Values estimated by a neural network for known or invented materials (not first-principles results).

| Compound | Space group | Method | Remark | Result |
|---|---|---|---|---|
| Sn3Sc2Mn | C2/m | ML-r2SCAN | - | bulk modulus 67 GPa |
| non-crystalline Si0.54Ca0.46Ox | - | ML-r²SCAN with HSE06's shift | a learned potential made the glass; this method failed a lab check | predicted Tauc band gap 6.36 eV |
| non-crystalline Si-Al-B-O-N (cation ratio Si:Al:B = 75:16:9, N/(N+O) = 0.37) | - | ML-r²SCAN with HSE06's shift | a learned potential made the glass; this method failed a lab check | predicted Tauc band gap 5.43 eV |
| Bi2Se3(0001)/ThOTe(001) | - | ML-r²SCAN+rVV10 with HSE06 band edges | - | valence band offset Ev(Bi2Se3) − Ev(ThOTe) -0.42 eV |